Surrogate-model predictions (not first-principles results):

ML-r²SCAN with spin–orbit coupling run on CsNaZrO3 (space group Cmcm) finished: r2SCAN-calculated gap including spin-orbit effects = 4.44 eV
ML-r²SCAN with spin–orbit coupling run on Lu₃O₁₄YZr₄ (space group I4/mmm) finished: r2SCAN-calculated gap including spin-orbit effects = 3.61 eV
ML-r²SCAN with spin–orbit coupling run on GdO₄Y (space group P2/c) finished: r2SCAN-calculated gap including spin-orbit effects = 3.94 eV
ML-r²SCAN with spin–orbit coupling run on LaO₄Y (space group P2/c) finished: r2SCAN-calculated gap including spin-orbit effects = 3.96 eV